Properties predicted by machine learning (not calculations).

Compound  Space group  Theory  Result
(10-12)-oriented Ba1 C3 Hf2 surface  #164  ML-r2SCAN  vacuum work function 2.68 eV
(001)-oriented Ag5 Au1 Cu2 surface  #2  ML-r2SCAN  vacuum work function 4.41 eV
Ca6 Mn2 Rh3 Sc1  #11  ML-r2SCAN  heat of formation -0.31 eV atom⁻¹
(112)-oriented C2 Mo1 Sc1 surface  #42  ML-RPBE  RPBE adsorption energy of N -1.19 eV